Estimated by a model fitted to DFT

hafnon (hafnium silicate), oxygen vacancy paired with magnesium replacing silicon by ML-HSE06 (remark: shallow levels aren't counted) → (0/2-) defect level above the top of the valence band 4.7 eV
4H-SiC (P63mc), P on C's site next to interstitial Ni by ML-HSE06 → binding energy Eb (energy cost of separating the pair) for Fermi energy at the conduction band edge 0.7 eV